Machine-learning estimates, not calculations

HfSiO4 in I41/amd, Ta on Si's site next to interstitial Ni
functional: ML-estimated hybrid DFT (HSE06)
remark: shallow levels aren't counted
trap level Et − Ev (+3/+2): 1.99 eV

zircon (ZrSiO4), Mn-Cu pair (Mn_Si–Cu_Zr)
functional: surrogate hybrid DFT (HSE06)
remark: shallow levels aren't counted
trap level Et − Ev (-1/-2): 2.4 eV

h-BN, Ni-C pair (Ni_i–C_B)
functional: surrogate hybrid DFT (HSE06)
remark: shallow levels aren't counted
trap level Et − Ev (+1/0): 3.16 eV

zinc-blende InP in F-43m, interstitial Mn next to interstitial Na
functional: estimated hybrid DFT (HSE06)
remark: shallow levels aren't counted
trap level Et − Ev (+2/+1): 0.75 eV